Surrogate-model predictions

NdCd (100) (Pm-3m)/Au (110) (Fm-3m); ML-predicted r2SCAN+rVV10; ideal work of separation: 3.4 J m⁻²
Au (111) deposited on SrO (110) (rock salt type); ML-predicted r2SCAN+rVV10 (remark: this method failed a lab check: a work of adhesion's change between two substrates); ideal work of separation: 1.1 J m⁻²
YSi2 (001) (I41/amd)/Ag (110) (Fm-3m); ML-predicted r2SCAN+rVV10; ideal work of separation: 2.16 J m⁻²
AuSn4 (001) (Ccce)/Zr (0001) (P63/mmc); ML-predicted r2SCAN+rVV10; ideal work of separation: 2.84 J m⁻²
Y (0001) deposited on Mg-terminated KMgF3 (001) (cubic perovskite type); ML-predicted r2SCAN+rVV10 (remark: this method failed a lab check: a work of adhesion's change between two substrates); ideal work of separation: 0.64 J m⁻²
La (111) deposited on Mo2C (110) (ζ-Fe2N type); ML-predicted r2SCAN+rVV10 (remark: this method has passed no lab check, and failed one on pairs that react); ideal work of separation: 3.34 J m⁻²
TiB2 (0001) (P6/mmm)/Ta2Si (211) (I4/mcm); ML-predicted r2SCAN+rVV10; ideal work of separation: 5.03 J m⁻²
Fm-3m InTe(100) on I-42d CuInTe2(001); ML-predicted r2SCAN+rVV10 (remark: this method failed a lab check: work of separation); ideal work of separation: 0.65 J m⁻²